formula; space group; system; theory; result
Bi; R3̄m; yttrium dissolved at low concentration; ML-r2SCAN+rVV10; solution energy E_sol (elemental solute reference) -0.85 eV
Sc₂IrAl₈; P4/mmm; (111) slab; ML-r2SCAN; WF 4.31 eV